Wherever a method is named below, the value is a machine-learned estimate of what it would give, not a calculation or measurement. Some random noise has been added.

Result for an interface between Sc and SiGe(110) containing Zn on a host lattice site (remark: an idealized interface), ML-r2SCAN level, segregation energy per atom (most stable interface position minus a position inside the semiconductor): about -1.04 eV.
For one Nb atom in an interstitial position placed at the Pb (fcc)-on-Ge(001) interface (remark: an idealized interface), the segregation energy (energy change on moving the dopant from inside the semiconductor to its most stable interface site) at the ML-r2SCAN level of theory is about -2.0 eV.
For reference, the ML-r2SCAN segregation energy (final minus initial energy as the dopant leaves the semiconductor interior for the best interface site) for Sb on the Ge sublattice at the interface of Ge(110) with an overlayer of Mo3Si (remark: an idealized interface) is about -1.19 eV.
With ML-r2SCAN, the segregation energy per atom (most stable interface position minus a position inside the semiconductor) for the C_Si substitutional defect at the interface of Si(001) with an overlayer of Rh (remark: an idealized interface) is -0.6 eV.
